Estimates, from a fitted model

Table. ML-estimated formation energy [eV/atom].
TiGe: -0.68
SnMgRb2S4: -1.3
InO2: -1.5
K3ZrTl3Te6Se2: -0.76
In17NbHo3: -0.30
Be2Si: -0.08
Ge0.96Sb0.04: 0.02
Ir6Mn6Gd: -0.38
NdRbB2Se5: -1.0
PtGaV (P63/mmc): -0.55
CsH2Li: -0.35
Al2Mg3: -0.06
NiBa2: -0.06
Ag9Li2As3S13: -0.29
Ga0.1In0.9Sb: -0.15
NdLaO3: -3.7